{"formula": "LaYMo2N6", "sg": "P1", "xc": "ML-DFT (r2SCAN)", "ε(0)": 30.0}
{"formula": "VCrO2Br2", "sg": "Pmm2, #25", "xc": "ML-r2SCAN+U and HSE06", "ε(0)": 8.1}
{"formula": "Li5Na2K3Cs5Br15", "sg": "P-1, #2", "xc": "ML-r2SCAN and r2SCAN+rVV10", "ε(0)": 6.7}
{"formula": "SnTi3O8", "sg": "Cmmm, #65", "xc": "ML-DFT (r2SCAN)", "ε(0)": 125}